RbBaTaS4 in Pnma, (210) surface
functional: ML-r²SCAN+rVV10
occupied surface-state level above the bulk VBM: 0.27 eV

SrS(2 1 0) slab in Fm-3m, cubic
functional: ML-r²SCAN+rVV10
occupied surface-state level above the bulk VBM: 0.28 eV

HfO2(1 1 1) slab in Pa-3, cubic
functional: ML-r2SCAN
occupied surface-state level above the bulk VBM: 0.24 eV

Bi6Ga5Al5S24(1 1 -2) slab in P2/c, monoclinic
functional: ML-r2SCAN
occupied surface-state level above the bulk VBM: 0.40 eV

PtAs6Cl2O8(1 1 0) slab in Fm-3m, cubic
functional: ML-r2SCAN
occupied surface-state level above the bulk VBM: 0.23 eV

Al3ScF12(10-14) slab in R-3c, rhombohedral
functional: ML-r²SCAN+rVV10
occupied surface-state level above the bulk VBM: 2.1 eV

SrGeSeO6(0001) slab in P312, trigonal
functional: ML-r2SCAN
occupied surface-state level above the bulk VBM: 0.23 eV

K4Y3ScS8 in R-3m, (01-15) surface
functional: ML-r²SCAN+rVV10
occupied surface-state level above the bulk VBM: 0.19 eV

Al6Sc4MgO16(3 1 -1) slab in C2/m, monoclinic
functional: ML-r2SCAN
occupied surface-state level above the bulk VBM: 0.8 eV

Na2BaKBS7(1 0 0) slab in Pmc21, orthorhombic
functional: ML-r2SCAN
occupied surface-state level above the bulk VBM: 0.26 eV

CrTl2F5(1 0 2) slab in Pnma, orthorhombic
functional: ML-r²SCAN+U
occupied surface-state level above the bulk VBM: 0.32 eV

CrLuBaO4(1 1 0) slab in I4mm, tetragonal
functional: ML-r²SCAN+U
occupied surface-state level above the bulk VBM: 0.21 eV

SrHo4Si5O17 in P21/m, (100) surface
functional: ML-r2SCAN
occupied surface-state level above the bulk VBM: 0.8 eV

InGa2N3(1 3 2) slab in Imm2, orthorhombic
functional: ML-r2SCAN
occupied surface-state level above the bulk VBM: 0.16 eV

CrLaBaO4(1 1 2) slab in I4mm, tetragonal
functional: ML-r²SCAN+U
occupied surface-state level above the bulk VBM: 0.22 eV

TiHfO4(0 1 0) slab in P-1, triclinic
functional: ML-r2SCAN
occupied surface-state level above the bulk VBM: 0.36 eV

Sn4AuK3(1 0 1) slab in Pmmn, orthorhombic
functional: ML-r2SCAN
occupied surface-state level above the bulk VBM: 0.20 eV

GdTi2O5 in Pbam, (100) surface
functional: ML-r²SCAN+U
occupied surface-state level above the bulk VBM: 0.17 eV

HgGa4As4Se in R3m, (10-17) surface
functional: ML-r²SCAN+rVV10
occupied surface-state level above the bulk VBM: 0.19 eV

CaZnC2N4(0 1 0) slab in Pbca, orthorhombic
functional: ML-r2SCAN
occupied surface-state level above the bulk VBM: 0.30 eV

LiCs2H6(1 1 0) slab in Fm-3m, cubic
functional: ML-r2SCAN
occupied surface-state level above the bulk VBM: 0.18 eV

HgCuSBr(0 0 1) slab in Pmma, orthorhombic
functional: ML-r²SCAN+rVV10
occupied surface-state level above the bulk VBM: 0.23 eV

WO5As(1 0 0) slab in Pna21, orthorhombic
functional: ML-r²SCAN+U
occupied surface-state level above the bulk VBM: 0.19 eV

CaPb2TeO6(1 1 1) slab in Fm-3m, cubic
functional: ML-r2SCAN
occupied surface-state level above the bulk VBM: 0.19 eV